Values estimated by a neural network for possibly hypothetical materials (not calculations)

Calculations on ZnIn2Te3Se in P1 with ML-r²SCAN and r²SCAN+rVV10 yield a static εr of 11.4.

With ML-r2SCAN meta-GGA, we obtain for KLuTe2O8 in C2/c a static εr of 11.1.

With ML-r²SCAN+U and HSE06, we obtain for CuSrAs2O7 in C2 a static εr of 9.5.

With ML-r²SCAN+U and HSE06, we obtain for Ga2TiF8 (gallium titanium fluoride) in C2/m a static εr of 13.4.

Calculations on Fe2(TeO4)3 in R-3 with ML-r²SCAN+U and HSE06 yield a static εr of 10.7.

Calculations on KZnF3 (potassium zinc fluoride) in P6_3/mmc with ML-HSE06 hybrid DFT yield a static εr of 9.1.

Calculations on La16HfPt7Se40 (lanthanum hafnium platinum selenide) in Pnma with ML-r²SCAN and r²SCAN+rVV10 yield a static εr of 22.8.

Calculations on Rb3K(SeO3)2 in P-3m1 with ML-r²SCAN and HSE06 yield a static εr of 6.53.